Rough figures, taken from calculations and perturbed at random

Formula & Space group & System & Theory & Remark & -1/-2 level below the conduction band minimum [eV] \\
\hline
tetragonal SrTiO3 & I4/mcm & Fe in place of one Ti atom & approximate HSE06 & sensitive to the host's soft mode; the perfect host can distort, which the reference lacks & 0.1 \\